Estimates, from a fitted model

For each compound: ML-estimated θ_D [kelvin]; ML-estimated melting point [K]
Sr$_6$Li$_2$Cr$_2$As$_8$O$_{0.95}$S$_{0.05}$ 250 1502
PdGa$_3$Gd 270 1320
Si$_3$P$_4$Pd 490 1341
Li$_2$SeP 320 1094
Pr$_{0.816}$Tm$_{0.034}$As$_{12}$Ir$_4$ 320 1653
Zn$_2$Cu 370 900
VReSb 270 1762
AlRhRu 400 1823